| compound | symmetry | system | theory | remark | result |
|---|---|---|---|---|---|
| barium carbonate (BaCO3) | No. 62 | yttrium atom occupying a barium lattice site, at the chemical potential limit most favorable to the defect | ML-r²SCAN with HSE06 band edges | further charges may be stable | formation energy with Fermi level in mid gap 0.53 eV |
| K5HoO4 | No. 59 | - | ML-r²SCAN+rVV10 | 4f levels left out | predicted band gap 2.40 eV |
| In8SbAs7 | No. 216 | interstitial indium (In_i) diffusion, path: the easiest | ML-r²SCAN+rVV10 on a learned potential's paths | - | migration barrier 0.66 eV |
| KPbTiTaO6 | No. 123 | (110) facet, from the bulk band edges | ML-HSE06 | - | ionization energy 6.58 eV |